# Predictions of a model fitted to DFT for materials that may not exist

[ML-DFT-r2SCAN] Sr4GeAs4 (001) surface (space group P4_2/nmc): surface energy = 0.5 J m⁻²
[ML-r2SCAN+rVV10] PbSn2O4 (space group P42/mbc), (110) surface: surface energy = 0.4 J m⁻²
[ML-r2SCAN with HSE06 band edges] copper vanadium selenide Cu3VSe4 (space group P-43m), Li in an interstitial position (Li_i) (remark: further charges may be stable): (1+/0) defect level above the top of the valence band = 1.2 eV
[ML-DFT-r2SCAN] intermetallic CaNiSn3 (space group Cmmm), neutral Sn vacancy defect (Vac_Sn), Sn-rich conditions: formation energy = 1.3 eV
[ML-DFT-r2SCAN] intermetallic Ca6AuZn (111) surface (space group I4/mmm): work function = 2.8 eV
[ML-r2SCAN and r2SCAN+rVV10] KScGeS4 (space group P21): high-frequency dielectric constant ε∞ = 4.8
[ML-DFT-HSE06] C10H16B2N2O2 (space group C2/c): estimated bandgap = 5.0 eV
[ML-r2SCAN+rVV10 with HSE06 band edges] bismuth oxide (010) covered by antimony(0001): Ec − EF at the interface = 1.5 eV
[ML-DFT-r2SCAN] V5GaC2 (space group Immm), (112) surface: work function = 4.2 eV
[ML-DFT-HSE06] CsZrAgSe2S (space group P63): estimated bandgap = 1.4 eV
[ML-r2SCAN+rVV10] Pbcn W2C(101) on P-3c1 Mg4Nb2O9(0001) (remark: this method failed a lab check): work of separation W_sep = 2.0 J m⁻²
[ML-DFT-r2SCAN] europium tantalum oxide EuTa2O6 (space group Pnma): Tr(κL)/3 of the isotopically pure material at 300 K (BTE, r2SCAN functional) = 6 W/(m·K)
[ML-r2SCAN+rVV10 with HSE06 band edges] film of P4/mmm platinum manganese (110) on P6_3/mmc YCuO2(11-20), lattice match 3 (remark: this method failed a lab check): Ec − EF at the interface = 2.0 eV
[ML-r2SCAN with HSE06 band edges] zirconium dodecaboride deposited on silicon(111) (remark: this method failed a lab check): Ec − EF at the interface = 0.4 eV
[ML-DFT-HSE06] BeZnSi2N4 (space group I-4), Al substituting for Zn (Al_Zn) (remark: further charges may be stable): (1+/0) defect level above the top of the valence band = 4.8 eV
[an ML model of the study of adsorption in HSE06+D4 (starting from r2SCAN+rVV10's structures)] GdMoB4 (space group Pbam), (211) surface: energy of adsorption of CO from the D4-corrected HSE06 hybrid functional = -2.6 eV